Values estimated by a neural network for materials that may not exist (not calculations):

Ni₂Pt₃Hg₂ (space group Cmmm), V_Pt⁰, Pt-rich conditions by ML-DFT-r2SCAN => formation energy 0.86 eV
Ba₂Sc₂Te₅ (space group Cmc2₁), V_Te⁰, Te-rich conditions by ML-DFT-r2SCAN => formation energy 3.12 eV
Mn₃Sc₂ (space group Pnma), V_Mn⁰, Mn-rich conditions by ML-DFT-r2SCAN => formation energy 1.43 eV
CoTi2O5 (space group Cmc21), neutral O vacancy, O-rich by ML-r²SCAN+U => formation energy 5.33 eV
Sr₂Cu₆Mo₃Ir₂Ru₃O₂₄ (space group R3̄), V_O⁰, O-rich conditions by ML-DFT-r2SCAN => formation energy 3.52 eV
BaCr2SnS5 (space group P21/c), neutral Cr vacancy, Cr-rich by ML-r²SCAN+rVV10 => formation energy 2.66 eV
Fe₂AlB₂ MAB phase, V_B⁰, B-rich conditions by ML-DFT-r2SCAN => formation energy 0.80 eV
ZnBe₃Te₄ (space group I4̄2m), V_Be⁰, Be-rich conditions by ML-r²SCAN+rVV10 => formation energy 2.42 eV